## ZrWB glass (atomic ratio Zr:W:B = 47:4:49)
ML-r2SCAN results
remark: a learned potential made the glass
formation energy: -0.4 eV/atom

## MgNiRhSb (F-43m)
ML-r2SCAN results
incompressibility: 144 GPa